Properties predicted by machine learning for real and hypothetical materials (not first-principles results):

Q: What does ML-DFT-r2SCAN give for a-(GeO2)0.77(MgO)0.23 (remark: a learned potential made the glass)?
A: The estimated band gap including tail states is 3.43 eV.

Task: estimate the ML-DFT (LDA) result for CsKCl2O8 (space group No. 156).
Answer: K_0 19.1 GPa

Task: estimate the ML-r²SCAN+rVV10 with HSE06 band edges result for a NbIr3(110) contact on CsPbF3(110) (remark: this method failed a lab check).
Answer: Schottky barrier Φ_n 1.55 eV

Task: estimate the ML-DFT-r2SCAN result for a-Si0.57Sc0.29Y0.14O0.968N0.545 (remark: a learned potential made the glass).
Answer: estimated band gap including tail states 3.26 eV

Task: estimate the ML-DFT-r2SCAN result for the (110) Cs4Ti3SiB4O16 surface (space group No. 121).
Answer: surface energy 0.60 J/m^2

Q: What does ML-DFT-r2SCAN give for amorphous Co75Zr13B7Ga5 (remark: a learned potential made the glass)?
A: The formation energy E_f is -0.03 eV per atom.

Task: estimate the ML-HSE06 with spin–orbit coupling result for In0.8125Al0.125Ga0.0625As/In0.5625Al0.4375As0.375Sb0.625 on Al0.625Ga0.375Sb(001) (remark: this method failed a lab check).
Answer: E_v(In0.8125Al0.125Ga0.0625As) - E_v(In0.5625Al0.4375As0.375Sb0.625) -0.24 eV

Task: estimate the ML-r²SCAN+rVV10 result for Cs4Bi2O5 (space group No. 8).
Answer: effective mass of electrons 1.66 m_e

Task: estimate the ML-HSE06 with spin–orbit coupling result for the In0.3125Ga0.6875As0.375P0.625/GaAs0.5P0.5 heterojunction, coherently strained to (001)-oriented GaAs (remark: this method failed a lab check).
Answer: E_v(In0.3125Ga0.6875As0.375P0.625) - E_v(GaAs0.5P0.5) -0.09 eV

Q: What does ML-DFT-r2SCAN give for Sc6Ti5In3Co7 (space group No. 146)?
A: The estimated VBM–CBM gap is 0.00 eV.

Task: estimate the ML-r²SCAN+rVV10 result for Ni2SeS3 (space group No. 164).
Answer: shear modulus G 29.2 GPa

Task: estimate the ML-DFT-HSE06 result for amorphous Si72Ta28 oxynitride with 31% N (remark: a learned potential made the glass).
Answer: estimated band gap including tail states 3.34 eV

Q: What does ML-RPBE give for the (001) MnPd surface (space group No. 63)?
A: The E_vac − E_F is 4.21 eV.

Q: What does ML-DFT-r2SCAN give for Ag2TeS3 (space group No. 9)?
A: The r2SCAN high-frequency relative permittivity is 7.98.

Q: What does ML-DFT-r2SCAN give for In2Sr(CO3)2 (space group No. 166)?
A: The K_0 is 43.8 GPa.

Q: What does ML-HSE06 with spin–orbit coupling give for the Si0.78125Ge0.1875Sn0.03125/Si0.4375Ge0.5625 heterojunction, coherently strained to (001)-oriented AlAs0.875Sb0.125 (remark: this method failed a lab check)?
A: The E_c(Si0.4375Ge0.5625) - E_c(Si0.78125Ge0.1875Sn0.03125) is 0.26 eV.

Task: estimate the ML-r²SCAN+rVV10 result for the Sn(100)/1L arsenene junction.
Answer: unrelaxed work of separation W_sep 0.40 J/m^2

Task: estimate the ML-DFT-r2SCAN result for Sr2GdGaS5 (space group No. 139).
Answer: static ε_r 16.5

Q: What does ML-r²SCAN+rVV10 give for a-Hf34Na13Te53 (remark: a learned potential made the glass)?
A: The formation energy E_f is -0.71 eV per atom.

Q: What does ML-r²SCAN+rVV10 give for BaCaSi4Se10 (space group No. 55)?
A: The effective mass of electrons is 0.88 m_e.

Q: What does ML-DFT-r2SCAN give for ZnPd3O6 (space group Cmmm)?
A: The effective mass (holes) is 1.22 m_e.

Task: estimate the ML-r²SCAN+rVV10 with HSE06 band edges result for a Pt2Si(101) contact on Sr2B2O5(001) (remark: this method failed a lab check).
Answer: Schottky barrier Φ_n 2.91 eV

Q: What does ML-r²SCAN and r²SCAN+rVV10 give for CaGe2H6 (space group No. 12)?
A: The static ε_r is 8.6.

Q: What does ML-r²SCAN+rVV10 give for a single P ↔ Se site swap in IrPSe4 (space group No. 10) (charge: 0)?
A: The energy required to interchange two atoms on nearby lattice sites is 1.14 eV.